Learned estimates of DFT results:

ML-DFT (r2SCAN) predicts that the (101) surface of Be2TlSnSiN5 (P21) has a valence band maximum below the vacuum level of 5.3 eV.
ML-r²SCAN+rVV10 predicts that monoclinic Rb5KH6 (C2/m) has an electron effective mass m* of 0.5 m_0.
ML-r²SCAN+rVV10 gives glassy Ta22As18Te56S4 (remark: a learned potential made the glass) a mass density ρm of 6.5 g/cm3.
ML-DFT (r2SCAN) gives orthorhombic RuNi2S4 (Imma) a B0 of 113 GPa.